# Output of a DFT surrogate

[ML-r2SCAN+U] RaMn₃(PO₄)₃ (Imma): dE_g/dP = 12 meV/GPa
[ML-DFT-r2SCAN] AgLaTiO₄ (P4/nmm): dE_g/dP = 11 meV/GPa
[ML-r2SCAN+rVV10] B₁₂H₁₃CdNSe₆Te₂ (P2₁): dE_g/dP = -85 meV/GPa
[ML-DFT-r2SCAN] Ni₂CdO₃ (P3̄m1): dE_g/dP = 17 meV/GPa